Formula, Symmetry, Functional, Resistivity times mean free path along best axis [×10⁻¹⁶ Ω m²]
Pt₂Pd₃Au₄, "P2/m, no. 10", ML-r2SCAN, 8.3
Y₄InCu₈Sn₇, "Cmcm, no. 63", ML-r2SCAN, 19.2